Surrogate-model predictions

sinoite (Si₂N₂O), Sc incorporated on the Si sublattice neighboring O on the Si site
functional: estimated HSE
remark: shallow levels aren't counted
(1-/2-) CTL above the VBM: 4.56 eV

tetragonal ZrSiO₄ (I4₁/amd, #141), H in an interstitial position neighboring B incorporated on the Zr sublattice
functional: ML-HSE
remark: shallow levels aren't counted
(0/2-) CTL above the VBM: 5.2 eV

2H-WS₂ (P6₃/mmc, #194), vanadium in an interstitial position neighboring Se incorporated on the S sublattice
functional: surrogate HSE
remark: shallow levels aren't counted
(1+/0) CTL above the VBM: 1.22 eV

tetragonal SrTiO₃ (I4/mcm, #140), C incorporated on the Sr sublattice neighboring Al incorporated on the Sr sublattice
functional: ML-HSE
remark: shallow levels aren't counted
(5+/4+) CTL above the VBM: 0.23 eV

InGaZnO4 (P2/m), Si on Zn's site next to Ti on Zn's site, an ordered alloy
functional: ML-predicted HSE
remark: shallow levels aren't counted
(4+/2+) CTL above the VBM: 2.89 eV

zinc-blende CdTe (F4̄3m, #216), Co in an interstitial position neighboring a Cd vacancy
functional: ML-estimated HSE
remark: shallow levels aren't counted
(2+/1+) CTL above the VBM: 0.05 eV

cassiterite (SnO₂), Ti incorporated on the Sn sublattice neighboring Li incorporated on the Sn sublattice
functional: estimated HSE
remark: shallow levels aren't counted
(2+/1+) CTL above the VBM: 0.26 eV

cubic MgO (Fm3̄m, #225), S incorporated on the O sublattice neighboring Li incorporated on the Mg sublattice
functional: surrogate HSE
remark: shallow levels aren't counted
(3+/1+) CTL above the VBM: 0.76 eV

HfO2 (Pca21), Ba on Hf's site next to Zr on Hf's site
functional: ML-estimated HSE
remark: shallow levels aren't counted
(1+/0) CTL above the VBM: 0.73 eV

zinc-blende ZnSe, F in an interstitial position neighboring Li incorporated on the Zn sublattice
functional: estimated HSE
remark: shallow levels aren't counted
(0/1-) CTL above the VBM: 0.62 eV

baddeleyite (ZrO₂), Zr vacancy neighboring P incorporated on the O sublattice
functional: ML-predicted HSE
remark: shallow levels aren't counted
(3+/1-) CTL above the VBM: 2.82 eV

zinc-blende GaAs, F in an interstitial position neighboring F incorporated on the As sublattice
functional: surrogate HSE
remark: shallow levels aren't counted
(1+/1-) CTL above the VBM: 1.19 eV

beta-Si₃N₄ (P6₃/m, #176), Mn in an interstitial position neighboring Al incorporated on the Si sublattice
functional: surrogate HSE
remark: shallow levels aren't counted
(0/1-) CTL above the VBM: 3.78 eV

wurtzite BeO (P6₃mc, #186), Fe in an interstitial position neighboring Ca incorporated on the Be sublattice
functional: ML-estimated HSE
remark: shallow levels aren't counted
(0/2-) CTL above the VBM: 8.29 eV

diamond cubic Si, Ga at a substitutional site neighboring B at a substitutional site
functional: ML-estimated HSE
remark: shallow levels aren't counted
(1-/2-) CTL above the VBM: 0.44 eV

wurtzite GaN (P6₃mc, #186), C in an interstitial position neighboring C incorporated on the N sublattice
functional: estimated HSE
remark: shallow levels aren't counted
(2+/1+) CTL above the VBM: 0.1 eV

BN (F-43m), S on N's site next to Sc on B's site
functional: ML-estimated HSE
remark: shallow levels aren't counted
(1+/0) CTL above the VBM: 5.6 eV

cubic Y₂O₃ (Ia3̄, #206), Cl incorporated on the O sublattice neighboring C incorporated on the Y sublattice
functional: ML-predicted HSE
remark: shallow levels aren't counted
(3-/4-) CTL above the VBM: 5.23 eV

4H-SiC (P6₃mc, #186), H in an interstitial position neighboring Ru incorporated on the Si sublattice
functional: estimated HSE
remark: shallow levels aren't counted
(2+/1+) CTL above the VBM: 0.41 eV

w-AlN, Li in an interstitial position neighboring Ca incorporated on the Al sublattice
functional: estimated HSE
remark: shallow levels aren't counted
(2+/1+) CTL above the VBM: 0.04 eV

α-quartz SiO2 (P3221), B on Si's site next to Sc on Si's site
functional: estimated HSE
remark: shallow levels aren't counted
(1-/2-) CTL above the VBM: 3.65 eV

hexagonal La2O3 (P-3m1), N on O's site next to N on O's site
functional: surrogate HSE
remark: shallow levels aren't counted
(3+/2+) CTL above the VBM: 2.37 eV

theta-Al₂O₃, Ta incorporated on the Al sublattice neighboring Cl incorporated on the O sublattice
functional: surrogate HSE
remark: shallow levels aren't counted
(2+/1+) CTL above the VBM: 4.12 eV

monoclinic ordered Hf₀.₅Zr₀.₅O₂ (Pc, #7), Se incorporated on the O sublattice neighboring Sc incorporated on the Hf sublattice, an ordered alloy
functional: surrogate HSE
remark: shallow levels aren't counted
(1-/3-) CTL above the VBM: 5.57 eV

rutile (TiO₂), Ni incorporated on the Ti sublattice neighboring Al incorporated on the Ti sublattice
functional: ML-HSE
remark: shallow levels aren't counted
(1+/0) CTL above the VBM: 0.45 eV

rutile GeO₂ (P4₂/mnm, #136), W incorporated on the Ge sublattice neighboring C incorporated on the O sublattice
functional: estimated HSE
remark: shallow levels aren't counted
(6+/4+) CTL above the VBM: 0.77 eV

zinc-blende Si₀.₅Ge₀.₅, Cu in an interstitial position neighboring S incorporated on the Ge sublattice, an ordered alloy
functional: surrogate HSE
remark: shallow levels aren't counted
(0/1-) CTL above the VBM: 1.08 eV

cubic In₂O₃, vanadium in an interstitial position neighboring C incorporated on the O sublattice
functional: ML-estimated HSE
remark: shallow levels aren't counted
(5+/3+) CTL above the VBM: 1.41 eV

2H-WSe2 (P63/mmc), Ca on W's site next to Sc on W's site
functional: surrogate HSE
remark: shallow levels aren't counted
(1+/0) CTL above the VBM: 0.22 eV

cubic diamond (C), Be at a substitutional site neighboring Be at a substitutional site
functional: estimated HSE
remark: shallow levels aren't counted
(1+/0) CTL above the VBM: 0.2 eV

beta-Ga2O3 (C2/m), As on Ga's site next to interstitial Cr
functional: ML-estimated HSE
remark: shallow levels aren't counted
(1+/0) CTL above the VBM: 3.64 eV